{"compound": "L12 Al3Nb(221) surface", "method": "ML-DFT-r2SCAN", "workfunction [eV]": 4.3}
{"compound": "K4InGa3Ge4Se16", "space_group": "I-4", "method": "ML-DFT-r2SCAN", "shear modulus [GPa]": 10}
{"compound": "ZnCaSr", "space_group": "P2_1/m, no. 11", "method": "ML-r2SCAN+rVV10", "E_f [eV atom⁻¹]": -0.1}
{"compound": "CdGeTe2", "space_group": "P3m1, no. 156", "method": "ML-r2SCAN+rVV10", "estimated bandgap [eV]": 1.2}
{"compound": "NbSm3O7", "space_group": "C222_1, no. 20", "system": "temperature: 300 K", "method": "ML-DFT-r2SCAN", "isotopically pure κ_ph [W m⁻¹ K⁻¹]": 2.5}
{"compound": "R-3m RbDyO2(0001) on Fd-3m C(100)", "method": "ML-r2SCAN+rVV10", "remark": "this method failed a lab check", "interface separation energy [J/m^2]": 0.5}
{"compound": "amorphous Sr72Ba28 oxynitride with 75% N", "method": "ML-r2SCAN+rVV10", "remark": "a learned potential made the glass", "gravimetric density [g cm⁻³]": 4.4}
{"compound": "Au4Ba3As4(11-1) surface", "space_group": "C2/m, no. 12", "method": "ML-r2SCAN+rVV10", "workfunction [eV]": 3.4}